A fitted model's guesses for real and hypothetical materials (not calculations).

Calculations on an amorphous SiO2/HfO2 gate stack with 75% Gd–25% Sn oxide dipole layer with ML-DFT (r2SCAN) (remark: a learned potential made the glass; this method failed a lab check; the HfO2 is largely crystalline) yield a threshold voltage shift of -0.36 V.

With ML-DFT (r2SCAN), we obtain for an amorphous SiO2/HfO2 gate stack with 75% Ag–25% Pb oxide dipole layer (remark: a learned potential made the glass; this method failed a lab check; the HfO2 is largely crystalline) a threshold voltage shift of -0.93 V.

Calculations on an amorphous SiO2/HfO2 gate stack with 50% Po–50% Zr oxide dipole layer with ML-DFT (r2SCAN) (remark: a learned potential made the glass; this method failed a lab check; the HfO2 is largely crystalline) yield a threshold voltage shift of -0.68 V.

Calculations on an amorphous SiO2/HfO2 gate stack with 75% Ti–25% Ga oxide dipole layer with ML-DFT (r2SCAN) (remark: a learned potential made the glass; this method failed a lab check; the HfO2 is largely crystalline) yield a threshold voltage shift of -0.01 V.

With ML-DFT (r2SCAN), we obtain for an amorphous SiO2/HfO2 gate stack with 50% C–50% Gd oxide dipole layer (remark: a learned potential made the glass; this method failed a lab check; the HfO2 is largely crystalline) a threshold voltage shift of -0.48 V.

With ML-DFT (r2SCAN), we obtain for amorphous SiO2/HfO2 with an oxide layer of 50% Be and 50% Ge (remark: a learned potential made the glass; this method failed a lab check; the HfO2 is largely crystalline) a threshold voltage shift of 0.09 V.

Calculations on a-SiO2/a-HfO2 (oxide layer: 50% P + 50% Lu, 10.9×10¹⁴ cations/cm²) with ML-DFT (r2SCAN) (remark: a learned potential made the glass; this method failed a lab check; the HfO2 is largely crystalline) yield a threshold voltage shift of -0.27 V.

With ML-DFT (r2SCAN), we obtain for an amorphous SiO2/HfO2 stack with a layer of phosphorus oxide (remark: a learned potential made the glass; this method failed a lab check; the HfO2 is largely crystalline) a threshold voltage shift of -0.48 V.

Calculations on amorphous SiO2/HfO2 with an oxide layer of 75% Bi and 25% Li with ML-DFT (r2SCAN) (remark: a learned potential made the glass; this method failed a lab check; the HfO2 is largely crystalline) yield a threshold voltage shift of -0.87 V.

Calculations on an amorphous SiO2/HfO2 gate stack with 75% Ag–25% Be oxide dipole layer with ML-DFT (r2SCAN) (remark: a learned potential made the glass; this method failed a lab check; the HfO2 is largely crystalline) yield a threshold voltage shift of -0.82 V.

Calculations on an amorphous SiO2/HfO2 gate stack with 75% Sn–25% Ta oxide dipole layer with ML-DFT (r2SCAN) (remark: a learned potential made the glass; this method failed a lab check; the HfO2 is largely crystalline) yield a threshold voltage shift of -0.09 V.

With ML-DFT (r2SCAN), we obtain for an amorphous SiO2/HfO2 gate stack with 50% Rb–50% Y oxide dipole layer (remark: a learned potential made the glass; this method failed a lab check; the HfO2 is largely crystalline) a threshold voltage shift of -1.26 V.

With ML-DFT (r2SCAN), we obtain for an amorphous SiO2/HfO2 stack with a layer of rubidium oxide (remark: a learned potential made the glass; this method failed a lab check; the HfO2 is largely crystalline) a threshold voltage shift of -2.19 V.

Calculations on an amorphous SiO2/HfO2 gate stack with 50% Sc–50% Tc oxide dipole layer with ML-DFT (r2SCAN) (remark: a learned potential made the glass; this method failed a lab check; the HfO2 is largely crystalline) yield a threshold voltage shift of -0.22 V.

With ML-DFT (r2SCAN), we obtain for an amorphous SiO2/HfO2 gate stack with 50% Al–50% Ba oxide dipole layer (remark: a learned potential made the glass; this method failed a lab check; the HfO2 is largely crystalline) a threshold voltage shift of -0.74 V.

Calculations on an amorphous SiO2/HfO2 gate stack with 75% Pa–25% Al oxide dipole layer with ML-DFT (r2SCAN) (remark: a learned potential made the glass; this method failed a lab check; the HfO2 is largely crystalline) yield a threshold voltage shift of -0.11 V.